# Neural-network predictions for possibly hypothetical materials (not first-principles results)

ML-r2SCAN+rVV10 run on Fe(110) on In2O3(01−12) (corundum structure) (remark: this method failed a lab check) finished: work of separation = 2.49 J/m²